Estimated by a model fitted to DFT

crystal, space group, case, method, remark, result
AlN, -, As–Ga complex (As_N–Ga_N), surrogate HSE06 hybrid DFT, shallow levels aren't counted, transition level above valence band (+3/+2) 0.95 eV
GaN, -, Mn–P complex (Mn_Ga–P_N), surrogate HSE06 hybrid DFT, shallow levels aren't counted, transition level above valence band (+1/0) 1.03 eV
ferroelectric orthorhombic HfO2, -, Ba–vacancy complex (Ba_Hf–V_Hf), ML-predicted HSE06 hybrid DFT, shallow levels aren't counted, transition level above valence band (-2/-4) 2.18 eV
bixbyite In2O3, Ia-3, C on O's site next to Sc on In's site, surrogate HSE06 hybrid DFT, shallow levels aren't counted, transition level above valence band (+6/+4) 1.49 eV
diamond (C), -, Al–F complex (Al_C–F_i), surrogate HSE06 hybrid DFT, shallow levels aren't counted, transition level above valence band (-1/-2) 3.2 eV
Ge, -, Au–Te complex (Au_Ge–Te_Ge), ML-HSE06 hybrid DFT, shallow levels aren't counted, transition level above valence band (0/-1) 0.64 eV
α-quartz GeO2, P3_121, C–C complex (C_O–C_O), ML-predicted HSE06 hybrid DFT, shallow levels aren't counted, transition level above valence band (+1/0) 2.82 eV
rhombohedral perovskite LaAlO3, -, Sn–W complex (Sn_Al–W_Al), ML-predicted HSE06 hybrid DFT, shallow levels aren't counted, transition level above valence band (+2/+1) 4.42 eV
BN, F-43m, O on N's site next to P on N's site, surrogate HSE06 hybrid DFT, shallow levels aren't counted, transition level above valence band (+1/-1) 5.04 eV
cassiterite (SnO2), -, Sc–Zn complex (Sc_Sn–Zn_Sn), ML-estimated HSE06 hybrid DFT, shallow levels aren't counted, transition level above valence band (+1/0) 0.4 eV
ZnTe, F-43m, In on Zn's site next to Ti on Zn's site, estimated HSE06 hybrid DFT, shallow levels aren't counted, transition level above valence band (+2/+1) 0.49 eV
sphalerite (ZnS), -, Si–Cl complex (Si_Zn–Cl_i), ML-HSE06 hybrid DFT, shallow levels aren't counted, transition level above valence band (+2/+1) 0.17 eV